Estimated by a model fitted to DFT

- Cu3Sn(001)/SrZnF4(101) interface: ML-predicted r²SCAN+rVV10 (remark: this method failed a lab check: work of separation) ideal work of separation 0.71 J/m²
- AlAs(110)/LaSF(001) interface: ML-predicted r²SCAN+rVV10 ideal work of separation 0.51 J/m²